Estimated by a model fitted to DFT

At the ML-predicted r²SCAN+rVV10 level, VN(100) with a LaMg2(100) overlayer shows a work of separation of 1.65 J/m². According to ML-predicted r²SCAN+rVV10, Li3NbO4(100) with a TmOI(001) overlayer has a work of separation of 0.27 J/m². At the ML-predicted r²SCAN+rVV10 level, F-43m CuCl(110) on P-4m2 HgCdTe2(112) [zincblende (110)] shows a work of separation of 0.28 J/m². At the ML-predicted r²SCAN+rVV10 level, P63/mmc WB2(0001) on Fm-3m Li3Sb(111) (remark: this method failed a lab check: work of separation) shows a work of separation of 1.74 J/m². According to ML-predicted r²SCAN+rVV10, SiO2(100) [P41212] with a BaB2Se6(001) overlayer has a work of separation of 0.97 J/m². According to ML-predicted r²SCAN+rVV10, Pm-3m ScAl3(110) on Fm-3m Co2MnSn(110) has a work of separation of 3.3 J/m². According to ML-predicted r²SCAN+rVV10, Fm-3m Ni(100) on P4/nmm Bi2OS2(001) (remark: this method failed a lab check: work of separation) has a work of separation of 2.25 J/m². At the ML-predicted r²SCAN+rVV10 level, K3Sb(0001) with a NdB6(111) overlayer (remark: this method failed a lab check: work of separation) shows a work of separation of 0.77 J/m². At the ML-predicted r²SCAN+rVV10 level, GaAs(110) with a SrY2O4(001) overlayer shows a work of separation of 0.82 J/m². According to ML-predicted r²SCAN+rVV10, Fm-3m Cu(100) on C2/c LiTa3O8(110) (remark: this method failed a lab check: work of separation) has a work of separation of 0.7 J/m². According to ML-predicted r²SCAN+rVV10, hexagonal C(0001) with a BaNb4O6(100) overlayer has a work of separation of 0.88 J/m². According to ML-predicted r²SCAN+rVV10, Sr(001) deposited on ReO3(110) (remark: this method has passed no lab check, and failed one on pairs that react) has a work of separation of 2.24 J/m². According to ML-predicted r²SCAN+rVV10, Sr4As2O(001) with a cubic C(100) overlayer has a work of separation of 0.95 J/m². According to ML-predicted r²SCAN+rVV10, YCu5(10-10) with a Pt2Te3(0001) overlayer has a work of separation of 1.6 J/m². At the ML-predicted r²SCAN+rVV10 level, ZnO2H2(001) with a CoSi2(110) overlayer (remark: this method failed a lab check: work of separation) shows a work of separation of 1.26 J/m². According to ML-predicted r²SCAN+rVV10, NiSb(10-10) with a NbAs(001) overlayer has a work of separation of 2.66 J/m². According to ML-predicted r²SCAN+rVV10, CuInO2(01-12) with a Zn(10-10) overlayer (remark: this method failed a lab check: work of separation) has a work of separation of 0.95 J/m². According to ML-predicted r²SCAN+rVV10, RuSb2(010) with a cubic CdSe(110) overlayer has a work of separation of 0.95 J/m². According to ML-predicted r²SCAN+rVV10, Fd-3m Ti2C(100) on P4/nmm BaHfN2(001) (remark: this method failed a lab check: work of separation) has a work of separation of 1.55 J/m². At the ML-predicted r²SCAN+rVV10 level, Im-3 IrAs3(110) on I-42m Cu2HgSiTe4(110) shows a work of separation of 1.8 J/m². At the ML-predicted r²SCAN+rVV10 level, InN(10-10) with a SrHg(100) overlayer (remark: this method failed a lab check: work of separation) shows a work of separation of 1.88 J/m². According to ML-predicted r²SCAN+rVV10, MoC(11-20) with a TaRu(101) overlayer has a work of separation of 4.65 J/m². According to ML-predicted r²SCAN+rVV10, Al(001) deposited on SrO(001) (remark: this method failed a lab check: a work of adhesion's change between two substrates) has a work of separation of 0.98 J/m². At the ML-predicted r²SCAN+rVV10 level, NaErS2(10-14) with a TlInSe2(110) overlayer shows a work of separation of 0.49 J/m². According to ML-predicted r²SCAN+rVV10, InAs(111)A with a Ta2Ni(110) overlayer (remark: this method failed a lab check: work of separation) has a work of separation of 2.93 J/m². According to ML-predicted r²SCAN+rVV10, Pd(001) deposited on NiSi(210) (remark: this method has passed no lab check, and failed one on pairs that react) has a work of separation of 4 J/m². According to ML-predicted r²SCAN+rVV10, Au(110) with a VNi3(101) overlayer has a work of separation of 4.24 J/m². At the ML-predicted r²SCAN+rVV10 level, RuSb2(101) with an Ag(100) overlayer (remark: this method failed a lab check: work of separation) shows a work of separation of 1.86 J/m². According to ML-predicted r²SCAN+rVV10, Zr3Al3C5(0001) with a NiGe(011) overlayer has a work of separation of 2.19 J/m². At the ML-predicted r²SCAN+rVV10 level, KSmS2(10-14) with a CdSnP2(110) overlayer shows a work of separation of 0.55 J/m². At the ML-predicted r²SCAN+rVV10 level, Sr2Si(001) with a Bi2O3(10-1) overlayer shows a work of separation of 1.47 J/m². At the ML-predicted r²SCAN+rVV10 level, Sr(111) deposited on NaTaO3(120) (remark: this method failed a lab check: a work of adhesion's change between two substrates) shows a work of separation of 1.14 J/m².